Learned estimates of DFT results for materials that may not exist:

compound & theory & remark & static relative permittivity ε$_{r}$ \\
\hline
a-(ZrO$_{2}$)$_{0.74}$(WO$_{3}$)$_{0.26}$ & ML-DFT (r2SCAN) & a learned potential made the glass & 19.3 \\
amorphous In$_{57}$Zr$_{43}$ alloy (at.%) & ML-DFT (r2SCAN) & a learned potential made the glass & 18.6 \\
a-Si$_{15}$Se$_{81}$S$_{4}$ (at.%) & ML-DFT (r2SCAN) & a learned potential made the glass & 6.83 \\
a-Si$_{0.66}$Mg$_{0.34}$O$_{1.23}$N$_{0.29}$ & ML-DFT (r2SCAN) & a learned potential made the glass & 6.98 \\
amorphous Sn56Co36Ga8 oxide & ML-DFT (r2SCAN) & a learned potential made the glass & 14.1 \\
a-Al$_{20}$Si$_{14}$N$_{21}$H$_{45}$ (at.%, mass density 2.170 g cm⁻³) & ML-DFT (r2SCAN) & a learned potential made the glass & 7.22 \\
a-(ZnO)$_{0.639}$(SnO$_{2}$)$_{0.314}$(Al$_{2}$O$_{3}$)$_{0.047}$ & ML-DFT (r2SCAN) & a learned potential made the glass & 13.7 \\
amorphous In62Sn19Te10Ag9 oxide & ML-DFT (r2SCAN) & a learned potential made the glass & 16.4 \\
a-Al$_{0.95}$La$_{0.05}$O$_{1.04}$N$_{0.31}$ & ML-DFT (r2SCAN) & a learned potential made the glass & 10.0 \\
a-(Y$_{2}$O$_{3}$)$_{0.376}$(P$_{2}$O$_{5}$)$_{0.333}$(HfO$_{2}$)$_{0.291}$ & ML-DFT (r2SCAN) & a learned potential made the glass & 11.6 \\
a-SiO$_{2}$–HfO$_{2}$ (93 mol% SiO$_{2}$, 7 mol% HfO$_{2}$) & ML-DFT (r2SCAN) & a learned potential made the glass & 4.23 \\
amorphous Hf81Zr19 oxide & ML-DFT (r2SCAN) & a learned potential made the glass & 20.3 \\
a-(Nb$_{2}$O$_{5}$)$_{0.397}$(Al$_{2}$O$_{3}$)$_{0.256}$(TeO$_{2}$)$_{0.347}$ & ML-DFT (r2SCAN) & a learned potential made the glass & 16.6 \\
a-(Na$_{2}$O)$_{0.51}$(P$_{2}$O$_{5}$)$_{0.29}$(Ga$_{2}$O$_{3}$)$_{0.2}$ & ML-DFT (r2SCAN) & a learned potential made the glass & 7.02 \\
amorphous Te56Ta25Ti19 oxide & ML-DFT (r2SCAN) & a learned potential made the glass & 22.8 \\
amorphous In62Si19Ga19 oxide & ML-DFT (r2SCAN) & a learned potential made the glass & 12.7 \\
a-(P$_{2}$O$_{5}$)$_{0.212}$(SiO$_{2}$)$_{0.4}$(TiO$_{2}$)$_{0.35}$(La$_{2}$O$_{3}$)$_{0.037}$ & ML-DFT (r2SCAN) & a learned potential made the glass & 8.3 \\
amorphous Sb11Zn17As21Se51 & ML-DFT (r2SCAN) & a learned potential made the glass & 15.6 \\
a-(La$_{2}$O$_{3}$)$_{0.438}$(In$_{2}$O$_{3}$)$_{0.215}$(HfO$_{2}$)$_{0.182}$(ZnO)$_{0.165}$ & ML-DFT (r2SCAN) & a learned potential made the glass & 22.0 \\
a-Ga$_{13}$Ge$_{56}$P$_{7}$Se$_{24}$ (at.%) & ML-DFT (r2SCAN) & a learned potential made the glass & 20.0 \\
amorphous Hf64Ti19Al9La8 oxide & ML-DFT (r2SCAN) & a learned potential made the glass & 20.2 \\
amorphous aluminum magnesium oxynitride (Mg/(Al+Mg) = 0.36, N/(N+O) = 0.19) & ML-DFT (r2SCAN) & a learned potential made the glass & 9.2 \\
a-La$_{0.63}$Al$_{0.37}$O$_{0.95}$N$_{0.37}$ & ML-DFT (r2SCAN) & a learned potential made the glass & 22.2 \\
amorphous Ti52Ba29Si13Bi6 oxide & ML-DFT (r2SCAN) & a learned potential made the glass & 17.1 \\